Approximate values from a learned model for real and hypothetical materials (not simulated directly).

At the ML-r2SCAN meta-GGA level, a-Co$_{30}$W$_{21}$Si$_9$B$_{40}$ (at.%) (remark: a learned potential made the glass) shows a density of 10.6 g/cm³.
According to ML-r2SCAN+rVV10, a-SnO$_2$–TiO$_2$–SiO$_2$ (49 mol% SnO$_2$, 32 mol% TiO$_2$, 19 mol% SiO$_2$) (remark: a learned potential made the glass) has a density of 4.9 g/cm³.
At the ML-r2SCAN+rVV10 level, a-TeO$_2$–BaO (84 mol% TeO$_2$, 16 mol% BaO) (remark: a learned potential made the glass) shows a density of 5.5 g/cm³.
According to ML-r2SCAN+rVV10, amorphous Co48La35Pb9Bi8 oxide (remark: a learned potential made the glass) has a density of 6.6 g/cm³.
According to ML-r2SCAN+rVV10, amorphous Sn73Ta21Ga6 oxide (remark: a learned potential made the glass) has a density of 6.8 g/cm³.
According to ML-r2SCAN+rVV10, a-In$_8$As$_{37}$S$_{55}$ (at.%) (remark: a learned potential made the glass) has a density of 3.5 g/cm³.
According to ML-r2SCAN+rVV10, a-SiO$_2$–Ta$_2$O$_5$–HfO$_2$–La$_2$O$_3$ (44.6 mol% SiO$_2$, 21 mol% Ta$_2$O$_5$, 28 mol% HfO$_2$, 6.4 mol% La$_2$O$_3$) (remark: a learned potential made the glass) has a density of 6.0 g/cm³.
At the ML-r2SCAN+rVV10 level, amorphous Al53Hf47 oxynitride with 28% N (remark: a learned potential made the glass) shows a density of 6.8 g/cm³.
At the ML-r2SCAN+rVV10 level, amorphous Cs43Te57 (remark: a learned potential made the glass) shows a density of 5.0 g/cm³.
According to ML-r2SCAN+rVV10, a-Ca$_6$Se$_{35}$S$_{59}$ (at.%) (remark: a learned potential made the glass) has a density of 2.9 g/cm³.
According to ML-r2SCAN meta-GGA, Co$_{42}$Fe$_{35}$B$_{23}$ amorphous alloy (at.%) (remark: a learned potential made the glass) has a density of 7.8 g/cm³.
According to ML-r2SCAN+rVV10, amorphous Al48Si41Bi11 oxide (remark: a learned potential made the glass) has a density of 3.4 g/cm³.